# ML estimates (not first-principles results)

With ML-r2SCAN+rVV10, we obtain for a-Cu$_{42}$Ge$_{37}$Si$_{11}$S$_{10}$ (remark: a learned potential made the glass) a formation energy E$_f$ of 0.15 eV per atom. With ML-r2SCAN+rVV10, we obtain for a-Sn$_{60}$N$_{18}$H$_{22}$ (2.117 g/cm3) (remark: a learned potential made the glass) a formation energy E$_f$ of 0.08 eV per atom. Calculations on amorphous 71.8HfO$_2$·28.2Al$_2$O$_3$ with ML-r2SCAN+rVV10 (remark: a learned potential made the glass) yield a formation energy E$_f$ of -3.53 eV per atom. Calculations on amorphous Y68Al32 oxide with ML-r2SCAN+rVV10 (remark: a learned potential made the glass) yield a formation energy E$_f$ of -3.66 eV per atom. With ML-r²SCAN, we obtain for amorphous Co54Fe27B19 (remark: a learned potential made the glass) a formation energy E$_f$ of 0.02 eV per atom. With ML-r2SCAN+rVV10, we obtain for amorphous Al62Ca24B14 oxide (remark: a learned potential made the glass) a formation energy E$_f$ of -3.17 eV per atom. Calculations on amorphous 40.8La$_2$O$_3$·59.2SiO$_2$ with ML-r2SCAN+rVV10 (remark: a learned potential made the glass) yield a formation energy E$_f$ of -3.50 eV per atom. Calculations on amorphous Fe39Ti37Te24 oxide with ML-r2SCAN+rVV10 (remark: a learned potential made the glass) yield a formation energy E$_f$ of -2.33 eV per atom. With ML-r2SCAN+rVV10, we obtain for amorphous 29.9In$_2$O$_3$·51.9HfO$_2$·18.2ZrO$_2$ (remark: a learned potential made the glass) a formation energy E$_f$ of -2.89 eV per atom. Calculations on Ti$_{67}$Ba$_{18}$Al$_{15}$ metallic glass with ML-r²SCAN (remark: a learned potential made the glass) yield a formation energy E$_f$ of 0.11 eV per atom. Calculations on amorphous Ti60Hf40 oxide with ML-r2SCAN+rVV10 (remark: a learned potential made the glass) yield a formation energy E$_f$ of -3.48 eV per atom. With ML-r²SCAN, we obtain for amorphous La66P16Ca18 (remark: a learned potential made the glass) a formation energy E$_f$ of -0.37 eV per atom. Calculations on amorphous Si79B18Al3 oxide with ML-r2SCAN+rVV10 (remark: a learned potential made the glass) yield a formation energy E$_f$ of -2.91 eV per atom. With ML-r2SCAN+rVV10, we obtain for amorphous B80Si13O7 at 2.063 g/cm³ (remark: a learned potential made the glass) a formation energy E$_f$ of 0.06 eV per atom. With ML-r2SCAN+rVV10, we obtain for a-La$_{81}$N$_{19}$ (2.424 g/cm3) (remark: a learned potential made the glass) a formation energy E$_f$ of -0.39 eV per atom. With ML-r2SCAN+rVV10, we obtain for glassy HfAlON (21.8 at.% Hf, 14.5 at.% Al, 60.5 at.% O and 3.2 at.% N) (remark: a learned potential made the glass) a formation energy E$_f$ of -3.43 eV per atom. Calculations on a-Al$_{0.57}$Zr$_{0.43}$O$_{0.84}$N$_{0.584}$ with ML-r2SCAN+rVV10 (remark: a learned potential made the glass) yield a formation energy E$_f$ of -2.56 eV per atom. With ML-r2SCAN+rVV10, we obtain for amorphous Si52Zr36Y12 oxide (remark: a learned potential made the glass) a formation energy E$_f$ of -3.30 eV per atom. With ML-r2SCAN+rVV10, we obtain for a-BO$_{0.462}$N$_{0.692}$ (remark: a learned potential made the glass) a formation energy E$_f$ of -1.52 eV per atom. Calculations on Ta$_{68}$Si$_{32}$ metallic glass with ML-r²SCAN (remark: a learned potential made the glass) yield a formation energy E$_f$ of -0.27 eV per atom. With ML-r2SCAN+rVV10, we obtain for amorphous 57CaO·43ZrO$_2$ (remark: a learned potential made the glass) a formation energy E$_f$ of -3.43 eV per atom. Calculations on amorphous 44.8Nb$_2$O$_5$·43.3ZrO$_2$·4.5Al$_2$O$_3$·7.5HfO$_2$ with ML-r2SCAN+rVV10 (remark: a learned potential made the glass) yield a formation energy E$_f$ of -3.13 eV per atom. Calculations on amorphous 74.7ZrO$_2$·18.1Ta$_2$O$_5$·4.8SiO$_2$·2.4Nb$_2$O$_5$ with ML-r2SCAN+rVV10 (remark: a learned potential made the glass) yield a formation energy E$_f$ of -3.40 eV per atom. Calculations on a-Ge$_{43}$As$_{13}$Se$_{44}$ with ML-r2SCAN+rVV10 (remark: a learned potential made the glass) yield a formation energy E$_f$ of -0.09 eV per atom.